β-Al1.25Ga0.75O3/β-Al0.5In0.5GaO3 on β-Ga2O3(−201) | an ML model of a dielectric-dependent hybrid with spin–orbit coupling (remark: this method failed a lab check) | hole barrier from the first layer into the second: -0.67 eV
calcium zirconium hexafluoride (CaZrF6) (R-3, no. 148) | ML-HSE06, on the structure from r2SCAN+U | electronic permittivity: 1.94
HfO2-SiO2-WO3-MgO glass (molar ratio 60:17:14:9) | ML-r2SCAN (remark: a learned potential made the glass) | static dielectric constant: 13.5
Ta alloyed with Se (T = 750 K) | ML-r2SCAN | free energy of segregation to grain boundaries: -1.66 eV